Surrogate-model predictions

We ran ML-r2SCAN+rVV10 on Cu(100) [Fm-3m] covered by W2B(101) [I4/mcm] and found that its work of separation (WoS) is 3.9 J/m^2.

When AuBr(001) [P42/ncm] covered by NaI(100) [Fm-3m] is calculated with ML-r2SCAN+rVV10, the work of separation (WoS) is 0.2 J/m^2.

We ran ML-r2SCAN+rVV10 on CaGeN2(001) [I-42d] covered by YSi2(001) [I41/amd] (remark: this method failed a lab check: work of separation) and found that its work of separation (WoS) is 2.1 J/m^2.

When BaTiO3(11-20) [R3m] covered by NbC(100) [Fm-3m] is calculated with ML-r2SCAN+rVV10 (remark: this method failed a lab check: work of separation), the work of separation (WoS) is 1 J/m^2.

When TiTc(111) [Pm-3m] covered by W(100) [Im-3m] is calculated with ML-r2SCAN+rVV10, the work of separation (WoS) is 6.3 J/m^2.

We ran ML-r2SCAN+rVV10 on In(001) [I4/mmm] covered by ScAl3(110) [Pm-3m] and found that its work of separation (WoS) is 1.8 J/m^2.

When Fm-3m HfB12(110) on Pnma CaTiO3(001) is calculated with ML-r2SCAN+rVV10 (remark: this method failed a lab check: work of separation), the work of separation (WoS) is 2.5 J/m^2.

When Pm-3m NbIr3(100) on Pm-3m Ti3InN(110) is calculated with ML-r2SCAN+rVV10, the work of separation (WoS) is 5.8 J/m^2.

We ran ML-r2SCAN+rVV10 on CoSi(111) [P213] covered by Ti2N(210) [P42/mnm] and found that its work of separation (WoS) is 4.4 J/m^2.

When GaN(110) [F-43m] covered by Cu2S(100) [P43212] is calculated with ML-r2SCAN+rVV10, the work of separation (WoS) is 0.7 J/m^2.

We ran ML-r2SCAN+rVV10 on I4/mmm TiGa3(112) on R-3c Al2O3(11-23) (remark: this method failed a lab check: work of separation) and found that its work of separation (WoS) is 1.3 J/m^2.

When P-62m Pd2Si(10-10) on Pm-3m MgPd(110) is calculated with ML-r2SCAN+rVV10, the work of separation (WoS) is 2.8 J/m^2.

When InTe(100) [Fm-3m] covered by Ta(110) [Im-3m] is calculated with ML-r2SCAN+rVV10, the work of separation (WoS) is 2.4 J/m^2.

When Rb2PtCl6(100) [Fm-3m] covered by ZnSnAs2(110) [I-42d] is calculated with ML-r2SCAN+rVV10, the work of separation (WoS) is 0.2 J/m^2.

We ran ML-r2SCAN+rVV10 on GaN(11-20) [P63mc] covered by NbGa3(112) [I4/mmm] (remark: this method failed a lab check: work of separation) and found that its work of separation (WoS) is 2.2 J/m^2.

When MgCO3(10-14) [R-3c] covered by Ni3C(01-12) [R-3c] is calculated with ML-r2SCAN+rVV10 (remark: this method failed a lab check: work of separation), the work of separation (WoS) is 0.8 J/m^2.

We ran ML-r2SCAN+rVV10 on ScN(100) [Fm-3m] covered by TcP3(100) [Pnma] and found that its work of separation (WoS) is 1 J/m^2.

We ran ML-r2SCAN+rVV10 on Ba5Sb4(201) [Cmce] covered by CdZnTe2(100) [P-4m2] [zincblende (110)] and found that its work of separation (WoS) is 0.9 J/m^2.

We ran ML-r2SCAN+rVV10 on BaTe(100) [Fm-3m] covered by SrIn2P2(0001) [P63/mmc] and found that its work of separation (WoS) is 0.8 J/m^2.

We ran ML-r2SCAN+rVV10 on Pnma SrNbO3(100) on P6/mmm YGa2(10-11) and found that its work of separation (WoS) is 2 J/m^2.

When Fddd Ag2SeO4(011) on I4/mmm Ba2ZrS4(001) is calculated with ML-r2SCAN+rVV10, the work of separation (WoS) is 0.9 J/m^2.

We ran ML-r2SCAN+rVV10 on R-3 Ba2BiSbO6(0001) on R-3m Al4C3(0001) and found that its work of separation (WoS) is 0.7 J/m^2.

We ran ML-r2SCAN+rVV10 on Cu2CdGeSe4(103) [I-42m] covered by Nb(100) [Im-3m] (remark: this method failed a lab check: work of separation) and found that its work of separation (WoS) is 3.5 J/m^2.

When Fmmm Rb2P3(001) on I4/mmm Bi2O2Se(101) is calculated with ML-r2SCAN+rVV10, the work of separation (WoS) is 0.5 J/m^2.